Machine-learning estimates for known or invented materials (not calculations).

- SnCdAsP [I2₁2₁2₁, No. 24], phosphorus antisite on the arsenic site (P_As), in the growth limit that most favours this defect: ML-r2SCAN+rVV10 with HSE06 band edges (remark: further charges may be stable) midgap formation energy -0.03 eV
- Al₀.₃₁₂₅In₀.₆₈₇₅As/Al₀.₈₁₂₅In₀.₁₈₇₅As interface, coherently strained to (001)-oriented InP: ML-HSE06 + spin-orbit coupling (remark: this method failed a lab check) valence band offset E_v(In₀.₆₈₇₅Al₀.₃₁₂₅As) − E_v(In₀.₁₈₇₅Al₀.₈₁₂₅As) 0.22 eV
- a-(SiO₂)₀.₄₆(ZnO)₀.₃₄(WO₃)₀.₂: ML-r2SCAN+rVV10 (remark: a learned potential made the glass) Young's modulus 54 GPa
- FrYSiTe2O8 [P-1]: ML-r²SCAN isotopically pure average lattice thermal conductivity at 300 K (r2SCAN, BTE) 1.18 W/(m K)
- V₃Sn contact to InAlAs₂ (110): ML-r²SCAN interface energy E_int 0.82 J/m2
- HfSc₄N₅ [I4/mmm, No. 139]: ML-r²SCAN E_form -2.20 eV/atom
- Mo₂InO₅ [C2/m, No. 12]: ML-r²SCAN incompressibility 94 GPa
- Li₂PdO₂ (001) on top of trigonal Pr₂O₃ (0001), fit 2: ML-r2SCAN+rVV10 with HSE06 band edges (remark: 4f levels left out) valence band offset E_v(Li₂PdO₂) − E_v(Pr₂O₃) 0.69 eV
- Ba5IrAg [C2/c]: ML-r²SCAN resistivity ρ at 300 K 91 μΩ cm
- Sc2Ti2Co2Al5 [P2/m], (100) surface: ML-RPBE RPBE ΔE_ads(*N) -1.78 eV
- InLa₃O₆ [Cmc2₁, No. 36]: ML-r²SCAN static k value 17.5
- BeMgTe₂ [I4̄2d, No. 122]: ML-r2SCAN and r2SCAN+rVV10 ε_∞ 6.02
- CaSiF₆ [Pn3̄, No. 201]: ML-r²SCAN incompressibility 37.1 GPa
- PdAgCu₂Y₂Li₂ [Fm3̄m, No. 225]: ML-r²SCAN resistivity ρ at 300 K 20.1 μΩ cm
- Ga [R3̄m, No. 166], dilute limit of Se doping: ML-r2SCAN+rVV10 E_sol relative to the pure solute element 0.51 eV
- BaGe₂O₅ [C2/m, No. 12], niobium on the germanium site (Nb_Ge): ML-HSE (remark: further charges may be stable) E(+/0) - E_VBM 3.35 eV
- GaTaSrBaO₆ [I4/m, No. 87]: ML-r2SCAN+U incompressibility 176 GPa
- NbMoTe4 [P-6m2]: ML-r²SCAN E_form -0.41 eV/atom
- In₆PtLa [P4/mmm, No. 123]: ML-r²SCAN ω_p 4.33 eV
- ZrLi₂PtO₅ [C2, No. 5]: ML-r²SCAN predicted band gap E_g 2.20 eV
- ZnNi₉Si₂ [P4/mmm, No. 123]: ML-r²SCAN resistivity ρ at 300 K 25.5 μΩ cm
- K3Rh3NpS8 [R-3m]: ML-r2SCAN+D4 E_form -1.13 eV/atom
- BaB₂Te₆ [Cmce, No. 64], 300 K: ML-r²SCAN κ_lat without phonon-isotope scattering 0.38 W/(m K)
- ZnSrO [P4/nmm, No. 129]: ML-r²SCAN shear modulus G 33.0 GPa
- Ac₂Te₂S [Cmce, No. 64]: ML-r2SCAN+rVV10 predicted band gap E_g 1.12 eV
- LiSn2Se3 [Immm]: ML-r²SCAN E_form -0.66 eV/atom
- BiSbCl8 [Pnma], (210) surface, from the bulk band edges: ML-HSE VBM depth below vacuum 8.66 eV
- a-(HfO₂)₀.₆₂(ZrO₂)₀.₃₈: ML-r2SCAN+rVV10 (remark: a learned potential made the glass) mass density 8.00 g/cm3
- BaGeF₆ (011̄2) on top of Rb₂PtS₂ (001), fit 2: ML-r2SCAN+rVV10 with HSE06 band edges valence band offset E_v(BaGeF₆) − E_v(Rb₂PtS₂) -6.93 eV
- Sc₂CaS₄ [Pnma, No. 62]: ML-r²SCAN CBM effective mass 0.70 mₑ
- Rb₂PdC₂O₆ [C2/m, No. 12]: ML-r²SCAN E_form -1.52 eV/atom
- GaAs/In₀.₅Al₀.₅As₀.₁₂₅P₀.₈₇₅ interface, coherently strained to (001)-oriented AlAs: ML-HSE06 + spin-orbit coupling (remark: this method failed a lab check) conduction band offset E_c(In₀.₅Al₀.₅As₀.₁₂₅P₀.₈₇₅) − E_c(GaAs) 0.21 eV